Output of a DFT surrogate for materials that may not exist (not calculations):

ML-r²SCAN+rVV10 run on Rb3Be2Tl6Ge4Te12 (P2_1/c), (0 1 0) surface plane finished: surface energy = 0.3 J/m2
ML-r²SCAN+rVV10 run on Na4V2O8·4H2O (P2_1/c), (0 0 1) surface plane finished: surface energy = 0.5 J/m2
ML-r2SCAN run on Mg2BaSe3 (Cmc21), (001) surface finished: surface energy = 0.5 J/m2
ML-r2SCAN run on Hf6Ge (C2/m), (1 0 0) surface plane finished: surface energy = 1.9 J/m2
ML-r2SCAN run on W24Mo7Sb (Fm-3m), (3 1 1) surface plane finished: surface energy = 3.5 J/m2
ML-r²SCAN+rVV10 run on Pm4HgS2 (Cmcm), (0 2 3) surface plane finished: surface energy = 1.1 J/m2
ML-r²SCAN+rVV10 run on Na2Rh4O7 (C2/c), (2 4 -1) surface plane finished: surface energy = 1.5 J/m2
ML-r2SCAN run on SmRhIn2 (Cmcm), (1 0 0) surface plane finished: surface energy = 1.2 J/m2
ML-r2SCAN run on Ho4Ga2O9 (P2_1/c), (0 1 0) surface plane finished: surface energy = 1.4 J/m2
ML-r2SCAN run on ordered Zr13.5Ti0.5Te13 (Pmma), (1 0 0) surface plane finished: surface energy = 0.9 J/m2
ML-r2SCAN run on Ca2YTi2TaO10 (Pbcm), (100) surface finished: surface energy = 1.1 J/m2
ML-r²SCAN+rVV10 run on Ga2SnHgO4 (P-62m), (21-31) surface plane finished: surface energy = 0.9 J/m2
ML-r²SCAN+rVV10 run on Y2(CN2)NCl (Cmmm), (0 1 0) surface plane finished: surface energy = 0.6 J/m2
ML-r2SCAN run on MoHf3P2 (Pmn21), (112) surface finished: surface energy = 2.0 J/m2
ML-r²SCAN+rVV10 run on KIO3 (R3m), (21-31) surface finished: surface energy = 0.4 J/m2
ML-r2SCAN run on DyCo2B2 (I4/mmm), (1 0 7) surface plane finished: surface energy = 2.4 J/m2
ML-r²SCAN+rVV10 run on Mg8Zn3CoTe12 (P1), (1 1 0) surface plane finished: surface energy = 0.5 J/m2
ML-r²SCAN+rVV10 run on U(B2O4)2·2H2O (C2/c), (1 1 -1) surface plane finished: surface energy = 0.6 J/m2
ML-r2SCAN run on Ho3Cu3AlSi2 (Amm2), (122) surface finished: surface energy = 1.5 J/m2
ML-r2SCAN run on SrNi4Ag (Cmmm), (131) surface finished: surface energy = 1.3 J/m2
ML-r²SCAN+rVV10 run on MoCd11As24 (C222), (111) surface finished: surface energy = 0.6 J/m2
ML-r²SCAN+rVV10 run on Sr4In2SiPd5 (Pna2_1), (0 1 0) surface plane finished: surface energy = 1.0 J/m2
ML-r²SCAN+rVV10 run on Ga4GeSbAsSe (Immm), (0 1 1) surface plane finished: surface energy = 0.7 J/m2
ML-r2SCAN run on Hf3Zn3O (Fd-3m), (1 1 0) surface plane finished: surface energy = 1.9 J/m2